Machine-learning estimates, not calculations

Within ML-predicted r2SCAN+rVV10, 1T'-MoTe2(001)/PtO2(010) (remark: this method failed a lab check: work of separation) is found to have an ideal work of separation of 0.53 J/m².

NiB(111)/TaN(10-10) [P-6m2] was studied in ML-predicted r2SCAN+rVV10, where its ideal work of separation equals 2.06 J/m².

I4/mmm Sr3Ti2O7(001) on I4/mmm Ba2ZrO4(001) was studied in ML-predicted r2SCAN+rVV10, where its ideal work of separation equals 0.58 J/m².

Within ML-predicted r2SCAN+rVV10, Au(110)/RuO2(110) is found to have an ideal work of separation of 1.31 J/m².

Within ML-predicted r2SCAN+rVV10, NbP(001)/La3TaO7(100) (remark: this method failed a lab check: work of separation) is found to have an ideal work of separation of 1.86 J/m².

Pm-3m NdHg(100) on I41md NbP(001) was studied in ML-predicted r2SCAN+rVV10, where its ideal work of separation equals 3.14 J/m².

F-43m ThNiSn(110) on P213 ZrOS(110) was studied in ML-predicted r2SCAN+rVV10, where its ideal work of separation equals 1.44 J/m².

BeTe(110)/CuInSe2(110) was studied in ML-predicted r2SCAN+rVV10, where its ideal work of separation equals 1.13 J/m².

Within ML-predicted r2SCAN+rVV10, LaMg3(100)/HoHg(100) is found to have an ideal work of separation of 2.36 J/m².

Fe3O4(110)/NbP(001) was studied in ML-predicted r2SCAN+rVV10, where its ideal work of separation equals 3.05 J/m².

Within ML-predicted r2SCAN+rVV10, TaB2(10-12)/NbRh3(100) is found to have an ideal work of separation of 4.74 J/m².

R-3c LaCuO3(01-12) on R-3m Sb(0001) was studied in ML-predicted r2SCAN+rVV10, where its ideal work of separation equals 1.69 J/m².